Machine-learned estimates follow: all values approximate what the named method would give, and none is a calculation or measurement. Some random noise has been added.

ML-r²SCAN puts the best-site segregation energy for one titanium atom in an interstitial position at the junction of EuSi2 and SiGe (001) (remark: an idealized interface) at -1.48 eV.
The predicted bulk-to-interface transfer energy (dopant energy at the best interface site minus that in the semiconductor) for Ag on Si (110) with the sulfur-on-Si substitution at the interface (remark: an idealized interface), using ML-r²SCAN, is -2.70 eV.
For the segregation energy (final minus initial energy as the dopant leaves the semiconductor interior for the best interface site) for a single zirconium interstitial at the interface that Si (110) forms with Hf2Ga3 (remark: an idealized interface), the ML-r²SCAN value is about -3.26 eV.
System: titanium at an interstitial site at an interface site in the CaGe (CrB type)/Ge (110) stack (remark: an idealized interface); functional: ML-r²SCAN; segregation energy (best interface site versus semiconductor bulk, negative values favour pile-up): about -0.9 eV.
If you need the best-site segregation energy (interface minus semiconductor interior) for a single ruthenium interstitial in the interfacial region of RhSi/Si (110) (remark: an idealized interface), ML-r²SCAN gives about -2.2 eV.
Modelling interstitial titanium at the interface between Sn (white tin) and Ge (111) (remark: an idealized interface) with ML-r²SCAN, one finds that the bulk-to-interface segregation energy is -2.47 eV.
For a system consisting of the IrO2 (rutile type)/Si (111) heterointerface hosting vanadium at an interstitial site (remark: an idealized interface), the ML-r²SCAN segregation energy (minimum dopant energy over interface sites minus its energy within the semiconductor) is -2.3 eV.
Method: ML-r²SCAN; property: segregation energy (final minus initial energy as the dopant leaves the semiconductor interior for the best interface site); structure: the H_i defect at the interface of SiGe (110) with an overlayer of Cr3Si (A15) (remark: an idealized interface); value: -0.8 eV.
The entry for one lithium atom in an interstitial position at the buried interface of YRh2-covered SiGe (001) (remark: an idealized interface) records the ML-r²SCAN bulk-to-interface transfer energy (dopant energy at the best interface site minus that in the semiconductor) as -0.3 eV.
ML-r²SCAN interface segregation energy (referenced to the dopant inside the semiconductor, negative if the best interface site attracts it) for phosphorus on a host lattice site at the plane of contact between Ca and Si (110) (remark: an idealized interface): about -1.4 eV.
ML-r²SCAN | substitutional nitrogen sitting between the a-SiO2 film and the SiGe3 (001) surface (remark: an idealized interface; a learned potential made the glass) | solute segregation energy (energy with the dopant at its preferred interface site less that with it in the semiconductor) | -1.64 eV
The value we adopt for the ML-r²SCAN solute segregation energy (energy with the dopant at its preferred interface site less that with it in the semiconductor) of a substitutional phosphorus atom sitting between the Mo3Si film and the Si (110) surface (remark: an idealized interface) is about -0.9 eV.
Question: For zinc at an interstitial site at an interface site in the PtIn2 (relaxed from COD 9009697)/Si (001) stack (remark: an idealized interface), what is the bulk-to-interface segregation energy in ML-r²SCAN? Answer: -2.2 eV.
For tellurium substituting for Si sitting between the Ni5Ga3 (relaxed from COD 1523251) film and the Si (111) surface (remark: an idealized interface), the ML-r²SCAN segregation energy (energy change on moving the dopant from inside the semiconductor to its most stable interface site) is -1.5 eV.
